| Compound | Space group | Method | Coefficient of direct absorption for 589 nm light [per μm] |
|---|---|---|---|
| Ta3Ti6AlGa2O24 | P2/m | ML-r2SCAN shifted to the HSE06 gap | 0 |
| Tb2W3O12 | C2/c | ML-r2SCAN+U shifted to the HSE06 gap | 0 |
| Sr3Li3Ce2Cu2As3S13 | P-1 | ML-r2SCAN shifted to the HSE06 gap+SOC | 0 |
| CsTlTiO3 | Ima2 | ML-r2SCAN+U shifted to the HSE06 gap | 0 |